Approximate values: calculated results with some random noise added.

With the approximate HSE06 hybrid DFT functional, the binding energy (energy released on pairing) for neutral pair from neutral constituents for a Ga-for-Ge substitution complexed with interstitial H (Ga_{Ge}–H_{i}) in rutile germanium(IV) oxide works out to 3.41 eV.
Our approximate HSE06 hybrid DFT estimate of the binding energy (energy released on pairing) for neutral pair from neutral constituents for P on Ge's site next to interstitial O in diamond-cubic Ge (Fd-3m) is about 0.6 eV.
This section concerns a La-for-Ca substitution complexed with interstitial H (La_{Ca}–H_{i}) in cubic calcium difluoride, whose binding energy (energy released on pairing) for neutral pair from neutral constituents in approximate HSE06 hybrid DFT is about 3.57 eV.
Evaluating the binding energy (energy released on pairing) for neutral pair from neutral constituents for a Ga-for-Al substitution complexed with a Si-for-Al substitution (GaAl–SiAl) in AlN (aluminium nitride) with approximate HSE06 hybrid DFT gives about -0.04 eV.
For a system consisting of a N-for-O substitution complexed with interstitial H (N_{O}–H_{i}) in anatase titanium(IV) oxide (I41/amd, No. 141), the approximate HSE06 hybrid DFT binding energy (energy released on pairing) for neutral pair from neutral constituents is about 2.42 eV.
As for Zn on In's site next to interstitial F in bixbyite In2O3 (Ia-3) (remark: Zn_In–F_i(0) can rearrange into a lower defect; the host may rearrange around Zn_In–F_i(0); Zn_In–F_i can rearrange into a lower defect; F_i can rearrange into a lower defect), the binding energy (energy released on pairing) for neutral pair from neutral constituents with approximate HSE06 hybrid DFT comes out at about 0.46 eV.
As for a Ge-for-Y substitution complexed with the Y vacancy (GeY–VY) in cubic yttrium sesquioxide (Ia-3, No. 206) (remark: the host may rearrange around Ge_Y–v_Y(0)), the binding energy (energy released on pairing) for neutral pair from neutral constituents with approximate HSE06 hybrid DFT comes out at 3.13 eV.
Approximate HSE06 hybrid DFT puts the binding energy (energy released on pairing) for neutral pair from neutral constituents for a Ti-for-Hf substitution complexed with an Y-for-Zr substitution (TiHf–YZr) in ordered Hf0.5Zr0.5O2 (Pc, No. 7, ordered alloy) at 0.72 eV.
We consider a C-for-N substitution complexed with a P-for-N substitution (CN–PN) in GaN (gallium mononitride), for which the approximate HSE06 hybrid DFT binding energy (energy released on pairing) for neutral pair from neutral constituents is about 0.64 eV.
The short answer is that the approximate HSE06 hybrid DFT binding energy (energy released on pairing) for neutral pair from neutral constituents for a S-for-O substitution complexed with a Si-for-Ga substitution (SO–SiGa) in monoclinic gallium sesquioxide is -0.7 eV.
Question: For an Al-for-Zn substitution complexed with a N-for-O substitution (AlZn–NO) in InGaZnO4 (indium gallium zinc oxide) (P2/m, No. 10, ordered alloy), what is the binding energy (energy released on pairing) for neutral pair from neutral constituents in approximate HSE06 hybrid DFT? Answer: about 1.35 eV.
The short answer is that the approximate HSE06 hybrid DFT binding energy (energy released on pairing) for neutral pair from neutral constituents for a C-for-P substitution complexed with the P vacancy (CP–VP) in InP (indium monophosphide) is about 1.81 eV.
Within the approximate HSE06 hybrid DFT approximation, the binding energy (energy released on pairing) for neutral pair from neutral constituents for a N-for-O substitution complexed with interstitial F (N_{O}–F_{i}) in InGaZnO4 (indium gallium zinc oxide) (P2/m, No. 10, ordered alloy) (remark: N_O–F_i(0) can rearrange into a lower defect; the host may rearrange around N_O–F_i(0); N_O–F_i can rearrange into a lower defect; F_i can rearrange into a lower defect) takes the value 1.2 eV.
Our approximate HSE06 hybrid DFT estimate of the binding energy (energy released on pairing) for neutral pair from neutral constituents for a C-for-O substitution complexed with a Ge-for-Si substitution (CO–GeSi) in quartz (silicon(IV) oxide) (P3221, No. 154) (remark: C_O–Ge_Si can rearrange into a lower defect) is about 0.73 eV.
For a system consisting of P on Si's site next to interstitial F in zinc-blende SiGe (F-43m, an ordered alloy) (remark: P_Si(+1) can rearrange into a lower defect; F_i can rearrange into a lower defect), the approximate HSE06 hybrid DFT binding energy (energy released on pairing) for neutral pair from neutral constituents is about 1.77 eV.
Evaluating the binding energy (energy released on pairing) for neutral pair from neutral constituents for Ga on Si's site next to interstitial K in α-quartz SiO2 (P3221) with approximate HSE06 hybrid DFT gives 7.3 eV.
